Estimated by a model fitted to DFT

Task: estimate the ML-estimated r2SCAN+rVV10 result for fcc Au(111)/δ-ZnCl$_2$(100) (remark: this method failed a lab check: work of separation).
Answer: work of separation W$_{sep}$ 0.72 J/m^2

Task: estimate the ML-estimated r2SCAN+rVV10 result for hexagonal WC(10$\bar{1}$0)/rhombohedral RbDyS$_2$(10$\bar{1}$1) (remark: this method failed a lab check: work of separation).
Answer: work of separation W$_{sep}$ 0.83 J/m^2

Task: estimate the ML-estimated r2SCAN+rVV10 result for PbF$_2$(111) covered by Na(110) (remark: this method failed a lab check: a work of adhesion's change between two substrates).
Answer: work of separation W$_{sep}$ 0.92 J/m^2

Task: estimate the ML-estimated r2SCAN+rVV10 result for Ta$_2$B(101) covered by Al$_3$Sc(111) (remark: this method has passed no lab check, and failed one on pairs that react).
Answer: work of separation W$_{sep}$ 3.73 J/m^2

Task: estimate the ML-estimated r2SCAN+rVV10 result for P41212 Ti5Si4(100) on P42/mnm CoGa3(100).
Answer: work of separation W$_{sep}$ 3.43 J/m^2

Task: estimate the ML-estimated r2SCAN+rVV10 result for P63/mmc Hf2S(10-12) on P63/mmc PtSn(10-10).
Answer: work of separation W$_{sep}$ 2.83 J/m^2

Task: estimate the ML-estimated r2SCAN+rVV10 result for TiSi$_2$(010) (Fddd)/chalcopyrite CuBS$_2$(103) (remark: this method failed a lab check: work of separation).
Answer: work of separation W$_{sep}$ 1.59 J/m^2

Task: estimate the ML-estimated r2SCAN+rVV10 result for TiAl(101) on ScPO4(100) (zircon structure) (remark: this method failed a lab check: a work of adhesion's change between two substrates).
Answer: work of separation W$_{sep}$ 0.88 J/m^2

Q: What does ML-estimated r2SCAN+rVV10 give for trigonal IrGe$_4$(10$\bar{1}$1)/fcc Pt(100)?
A: The work of separation W$_{sep}$ is 3.83 J/m^2.

Task: estimate the ML-estimated r2SCAN+rVV10 result for antiperovskite Ti$_3$InN(111)/cubic Ca(111).
Answer: work of separation W$_{sep}$ 2.03 J/m^2

Q: What does ML-estimated r2SCAN+rVV10 give for A15 Nb$_3$Au(110)/cubic Nb$_3$Ge(100)?
A: The work of separation W$_{sep}$ is 4.52 J/m^2.

Q: What does ML-estimated r2SCAN+rVV10 give for Fm-3m Cu(111) on Fm-3m Co2FeAl(111)?
A: The work of separation W$_{sep}$ is 3.52 J/m^2.

Task: estimate the ML-estimated r2SCAN+rVV10 result for hexagonal Zr(0001)/hexagonal Li$_3$P(10$\bar{1}$0) (remark: this method failed a lab check: work of separation).
Answer: work of separation W$_{sep}$ 1.38 J/m^2

Q: What does ML-estimated r2SCAN+rVV10 give for L21 Co$_2$FeAl(110)/stannite Ag$_2$ZnSnS$_4$(001) (remark: this method failed a lab check: work of separation)?
A: The work of separation W$_{sep}$ is 1.03 J/m^2.

Task: estimate the ML-estimated r2SCAN+rVV10 result for tetragonal Mo$_2$B(001)/tetragonal Zr$_3$Te(110).
Answer: work of separation W$_{sep}$ 4.53 J/m^2

Task: estimate the ML-estimated r2SCAN+rVV10 result for hexagonal Ti(10$\bar{1}$0)/monoclinic ZnWO$_4$(010) (remark: this method failed a lab check: work of separation).
Answer: work of separation W$_{sep}$ 3.15 J/m^2

Task: estimate the ML-estimated r2SCAN+rVV10 result for Fm-3m Co2FeAl(100) on P63/mmc Mg(10-11).
Answer: work of separation W$_{sep}$ 3.19 J/m^2

Q: What does ML-estimated r2SCAN+rVV10 give for orthorhombic SrSnO$_3$(010)/tetragonal AlInP$_2$(100) [zincblende (110)]?
A: The work of separation W$_{sep}$ is 2.07 J/m^2.

Q: What does ML-estimated r2SCAN+rVV10 give for Fm-3m TaN(100) on Cmcm VB(111)?
A: The work of separation W$_{sep}$ is 3.2 J/m^2.

Task: estimate the ML-estimated r2SCAN+rVV10 result for hexagonal LaGa$_2$(10$\bar{1}$1)/fcc Au(110).
Answer: work of separation W$_{sep}$ 2.62 J/m^2

Q: What does ML-estimated r2SCAN+rVV10 give for orthorhombic V$_2$C(110)/hexagonal MoSe$_2$(0001) (remark: this method failed a lab check: work of separation)?
A: The work of separation W$_{sep}$ is 1.84 J/m^2.

Q: What does ML-estimated r2SCAN+rVV10 give for tetragonal Nd$_2$O$_2$Te(103)/cubic AlSb(110)?
A: The work of separation W$_{sep}$ is 0.77 J/m^2.

Q: What does ML-estimated r2SCAN+rVV10 give for 1T-PdTe$_2$(0001)/antifluorite Na$_2$O(111) (remark: this method failed a lab check: work of separation)?
A: The work of separation W$_{sep}$ is 0.49 J/m^2.

Task: estimate the ML-estimated r2SCAN+rVV10 result for cubic Cu$_3$Au(110)/orthorhombic P(010) (remark: this method failed a lab check: work of separation).
Answer: work of separation W$_{sep}$ 1.59 J/m^2

Q: What does ML-estimated r2SCAN+rVV10 give for cubic MgPd(110)/A15 Nb$_3$Au(110)?
A: The work of separation W$_{sep}$ is 3.22 J/m^2.

Task: estimate the ML-estimated r2SCAN+rVV10 result for Fm-3m Co(111) on Cmcm Hf3AlN(001).
Answer: work of separation W$_{sep}$ 3.93 J/m^2

Q: What does ML-estimated r2SCAN+rVV10 give for Fm-3m NbN(100) on I222 Ag2BaSnS4(001) (remark: this method failed a lab check: work of separation)?
A: The work of separation W$_{sep}$ is 0.89 J/m^2.

Task: estimate the ML-estimated r2SCAN+rVV10 result for P21/m Nb2Se3(10-1) on Pm-3m TmAu(100).
Answer: work of separation W$_{sep}$ 2.05 J/m^2

Q: What does ML-estimated r2SCAN+rVV10 give for orthorhombic TiGe$_2$(001)/hexagonal Pt$_2$B(0001)?
A: The work of separation W$_{sep}$ is 3.65 J/m^2.

Task: estimate the ML-estimated r2SCAN+rVV10 result for P-6m2 TaN(10-10) on Fm-3m Ag(110).
Answer: work of separation W$_{sep}$ 1.53 J/m^2

Task: estimate the ML-estimated r2SCAN+rVV10 result for cubic ScB$_{12}$(111)/hcp Er(0001).
Answer: work of separation W$_{sep}$ 5.02 J/m^2

Task: estimate the ML-estimated r2SCAN+rVV10 result for hexagonal Re(0001)/perovskite NdRhO$_3$(001) (remark: this method failed a lab check: work of separation).
Answer: work of separation W$_{sep}$ 3.27 J/m^2